Approximate values from a learned model for materials that may not exist (not first-principles results).

Task: estimate the ML-r2SCAN result for non-crystalline (TiO2)0.581(HfO2)0.302(Sc2O3)0.117 (remark: a learned potential made the glass).
Answer: static relative permittivity 25